Calculated results with some random noise added

When a missing oxygen atom next to a carbon-for-oxygen substitution in alpha-Al2O3 is calculated with approximate hybrid DFT (HSE06) (remark: C_O–v_O(+6) can rearrange into a lower defect; the host may rearrange around C_O–v_O(+6); C_O–v_O(+6) may not be converged; C_O–v_O(+5) can rearrange into a lower defect; C_O–v_O(+5) may not be converged), the (6+/5+) defect level above the top of the valence band is 1.27 eV.